GeS2 (Fdd2) | ML-r²SCAN+rVV10 | B0 20.4 GPa
Sr2CuFeO3S (P4/nmm), (112) surface, from the bulk band edges | ML-r2SCAN meta-GGA | IP 3.64 eV
amorphous Al-doped GeO2 (23 cation % Al) | ML-r2SCAN meta-GGA (remark: a learned potential made the glass) | predicted bandgap with tail states 3.63 eV
AuSn5CuIn5S16 (P6222) | ML-r2SCAN meta-GGA | rigidity modulus 26.0 GPa
Pt5Pd4(102) surface (I4/mmm) | ML-r²SCAN+rVV10 | surface energy 2.21 J m⁻²
Ti4ON4 (Cm) | ML-r2SCAN meta-GGA | predicted energy gap 0.00 eV
ErCu2Ge2 (I4/mmm), neutral Er vacancy, Er-rich | ML-r2SCAN meta-GGA | formation enthalpy 3.94 eV
amorphous Al0.6Ba0.4O1.3 on GaN | ML-r²SCAN with hybrid band edges (remark: a learned potential made the glass; this method failed a lab check) | electron tunneling barrier 2.01 eV
CaCN2 (R-3m), Ca_i | ML-HSE06 hybrid DFT (remark: further charges may be stable) | donor level (+1/0) above Ev 3.29 eV
cubic Ba3SnO (100) on top of tetragonal PbTiO3 (100) | ML-r²SCAN+rVV10 with HSE06 band edges (remark: this method failed a lab check) | electron Schottky barrier 0.25 eV
palladium in iridium at 400 K | ML-r2SCAN meta-GGA | grain-boundary segregation free energy ΔG_seg -0.36 eV
MgBaO2 (Cmcm), Na_Mg | ML-r²SCAN with HSE06 band edges (remark: further charges may be stable) | acceptor level (0/−1) above Ev 1.12 eV
Cmcm HfSi2(010) on P213 RuSi(110) | ML-r²SCAN+rVV10 with HSE06 band edges (remark: this method failed a lab check) | electron Schottky barrier 0.38 eV
Ca3Al2O6(-121) surface (P1), from the bulk band edges | ML-r2SCAN meta-GGA | IP 5.40 eV
In0.625Ga0.375As0.4375P0.5625/In0.25Al0.625Ga0.125Sb on In0.375Al0.625As(001) | ML-HSE06 + spin-orbit coupling (remark: this method failed a lab check) | CBO (In0.25Al0.625Ga0.125Sb relative to In0.625Ga0.375As0.4375P0.5625) 0.54 eV
Al8Ca3SrS16 (P21/c), Al_i | ML-DD-RSH-CAM (remark: further charges may be stable) | acceptor level (0/−1) above Ev 4.08 eV